All results below come from a machine-learned surrogate that estimates what the named method would give; none is a calculation or measurement. Some random noise has been added.

Method: ML-predicted r2SCAN+rVV10; property: work of separation; structure: Sn(100) deposited over H impurities at 1.1e15 cm⁻² on B-ended ZrB2(0001) (aluminium diboride structure) (remark: this method has passed no lab check, and failed one on pairs that react); value: about 0.6 J/m2.
For H at an interstitial site added to a vacant site bordered by one Ga in substitutional positions in Si, the interstitial binding energy (relative to the existing neutral cluster and a distant neutral interstitial, positive if bound) expected from ML-predicted HSE06 is 2.5 eV.
Turning to a substitutional C atom placed at the Pt3Si-on-Ge(001) interface (remark: an idealized interface), the ML-predicted r2SCAN bulk-to-interface transfer energy (dopant energy at the best interface site minus that in the semiconductor) amounts to 0.2 eV.
Density functional theory with ML-predicted r2SCAN+rVV10 puts the film-substrate work of separation (including relaxation, with the impurity remaining on the surface where it is more stable) for Ga(010) on WSi-ended W5Si3(110) (W5Si3 structure) with 11.0 atoms of Cl per square nanometre where the two meet (remark: this method has passed no lab check, and failed one on pairs that react) at 0.9 J/m².
[ML-predicted r2SCAN+rVV10] The interfacial work of separation (both surfaces relaxed, impurity retained by the one that binds it more strongly) for the Co(0001)/zircon-type ScPO4(100) junction incorporating 3.9 F atoms per square nanometre (remark: this method failed a lab check: a work of adhesion's change between two substrates) is 0.7 J/m2.
Note on Ge on a host lattice site at the interface of Si(110) with an overlayer of NbPt2 (remark: an idealized interface): segregation energy (final minus initial energy as the dopant leaves the semiconductor interior for the best interface site) with ML-predicted r2SCAN is 0.01 eV.
Here the interfacial segregation energy for a substitutional Te atom at the Ge(110) face beneath a layer of NiSi2 (fluorite type) (remark: an idealized interface) is given by ML-predicted r2SCAN as -1.6 eV.
ML-predicted r2SCAN puts the interfacial dopant segregation energy for an interface between Zr2Si and Si(111) containing Be on the Si sublattice (remark: an idealized interface) at -1.63 eV.
The ML-predicted HSE06 value of the binding energy (separated minus paired, all defects neutral) for an extra Li atom between lattice sites and one H atom in place of a host O atom side by side in bixbyite Sc2O3 is 2.38 eV.
Note that the ML-predicted HSE06 defect-pair binding energy for a pair of adjacent defects in 3C-SiC comprising C at an interstitial site and F at an interstitial site (remark: all defects neutral) is 1.9 eV.
This section concerns an extra Nb atom between lattice sites at an interface site in the ScGe (CrB type)/SiGe(001) stack (remark: an idealized interface), whose segregation energy (minimum dopant energy over interface sites minus its energy within the semiconductor) in ML-predicted r2SCAN is -1.39 eV.
In this work, the pair binding energy (energy of the isolated neutral defects minus that of the neutral pair) for a defect pair in Si3N4 (P63/m) with one C atom in place of a host Si atom next to the Sc_i defect at the ML-predicted HSE06 level is 1.8 eV.
In the case of the nearest-neighbour configuration of a single Se atom replacing C and a single Si vacancy in 4H-SiC, the binding energy (neutral pair relative to its separate neutral parts, positive if bound) from ML-predicted HSE06 is 6.6 eV.
ML-predicted HSE06 defect-pair binding energy for Sb occupying one Si site immediately neighbouring the C interstitial in silicon (remark: all defects neutral): 1.2 eV.
